This document contains no calculations or measurements, only machine-learned estimates of what each named method would give. Some random noise has been added.

Entry for Sb(0001) deposited over C at 7.5 atoms per nm² on W2C(111) (ζ-Fe2N structure) (remark: this method has passed no lab check, and failed one on pairs that react): ML-r2SCAN+rVV10 relaxed work of separation (cost per unit area of detaching the film, with the impurity on the more favourable face) = 0.9 J/m².
When B at a site normally held by Si at the Si(001) face beneath a layer of HfGe (FeB type) (remark: an idealized interface) is treated with ML-r2SCAN, the segregation energy (dopant energy at the best interface site minus that inside the semiconductor) is about -1.2 eV.
For GaN(11-20) (wurtzite structure) coated with Sb(0001), with 2.6 atoms/nm² of B at the boundary (remark: this method failed its lab check), the relaxed interfacial work of separation expected from ML-r2SCAN+rVV10 is 0.61 J/m².
According to ML-r2SCAN, the interfacial segregation energy (energy at the preferred interface site, taking the semiconductor interior as zero) for the Pd_i defect where MoSi2 (MoSi2 type) meets Ge(110) (remark: an idealized interface) equals -1.3 eV.
We report the ML-HSE06 incremental interstitial binding energy for an extra Li atom between lattice sites added to a complex of one vacancy and two S on adjoining lattice sites in germanium (remark: all defects neutral) as 1.8 eV.
The neutral-pair binding energy obtained with ML-HSE06 for a complex of a single Ni interstitial and a single Pt interstitial at nearest-neighbour separation in SiGe is 0.9 eV.
The ML-HSE06 data give the binding energy (separated minus paired, all defects neutral) for the nearest-neighbour configuration of C substituting for Al and substitutional H on the As site in zinc-blende AlAs as 1.8 eV.
Result for an interface holding 5.5 P atoms per square nanometre between Nb(110) and SnO2(100) (rutile structure) (remark: this method failed a lab check: a work of adhesion's change between two substrates), ML-r2SCAN+rVV10 level, relaxed work of separation: 2.12 J/m².
Note that the ML-r2SCAN+rVV10 interfacial work of separation for the Sb(0001)/Sr-ended cubic perovskite-type SrMoO3(001) interface with B at an areal density of 11.2 nm^-2 (remark: this method has passed no lab check, and failed one on pairs that react) is 0.74 J/m2.
With ML-r2SCAN+rVV10, the work of separation (relaxed, with the impurity staying on whichever surface gives the lower energy) for the Cu(111)/SnO2(101) (rutile structure) stack with 8.6e14 H atoms per square centimetre between the layers (remark: this method failed a lab check: a work of adhesion's change between two substrates) is about 1.3 J/m².
In the case of Ag(111) on Ti-ended 211 MAX-type Ti2AlC(0001) with an amount of S equivalent to 0.67 ML between them (remark: this method has passed no lab check, and failed one on pairs that react), the work of separation after relaxation from ML-r2SCAN+rVV10 is about 1.1 J/m².
Entry for Ca on a host lattice site directly beside substitutional Au on the Si site in silicon: ML-HSE06 binding energy (separated minus paired, all defects neutral) = 1.8 eV.
